Estimates for ideal, clean interfaces

InAs(111)A/InP(111)A interface / estimated r²SCAN+rVV10 / ideal work of separation 1.61 J/m2
Cu2CdGeSe4(001)/BiOCl(001) interface / estimated r²SCAN+rVV10 / ideal work of separation 0.37 J/m2
InTe(110)/cubic GaN(110) interface / estimated r²SCAN+rVV10 (remark: this method failed a lab check: work of separation) / ideal work of separation 1.21 J/m2
P6/mmm YGa2(0001) on Im-3m Li(100) / estimated r²SCAN+rVV10 / ideal work of separation 2.17 J/m2